Neural-network predictions for possibly hypothetical materials (not simulated directly)

ML-r2SCAN gives InAu2Pd8 (C2/m, no. 12) a B_0 of 172 GPa.
an ML model of the study of adsorption in HSE06 (starting from r2SCAN's structures) predicts that the (001) surface of ScFe2Si2 (I4/mmm) has an adsorption energy E_ads of H at the HSE06 level of -0.3 eV.